## Sn2OI2 (space group Cmc21), (100) surface, from the bulk band edges
ML-DFT-r2SCAN results
E$_{vac}$ − E$_{VBM}$: 5.38 eV

## KMg3Co(SbO4)3 (space group Pca21)
ML-DFT-r2SCAN results
effective mass of holes: 20.8 m_0

## interface between Sc$_3$In and Si(001), with segregated Pt
ML-DFT-r2SCAN results
interfacial energy: -1.04 J/m^2

## amorphous As48Nb47Ti5 oxide
ML-r2SCAN+rVV10 results
remark: a learned potential made the glass
density: 4.10 g/cm3

## Ru(0001)/Ti-ended Ti$_2$GaC(0001) (211 MAX type) interface
ML-r2SCAN+rVV10 results
remark: this method failed a lab check
interfacial work of separation: 5.82 J/m^2

## In$_x$Ga$_{1-x}$P (x = 0.125)/Ge$_{1-x}$Sn$_x$ (x = 0.0625) heterojunction, pseudomorphic on GaAs$_{0.3125}$P$_{0.6875}$(001)
ML-HSE06+SOC results
remark: this method failed a lab check
conduction band offset ΔE$_c$ (positive if lower in the first layer): -0.35 eV

## La$_2$ScGaO$_6$ (space group P2$_1$/c), N atom occupying an O lattice site, under the most favorable growth conditions for the defect
ML-r2SCAN with HSE06 band edges results
remark: further charges may be stable
formation energy with the Fermi level at midgap: 1.73 eV

## interface between HfRh$_3$ and BeTe(110)
ML-DFT-r2SCAN results
interfacial energy: 0.50 J/m^2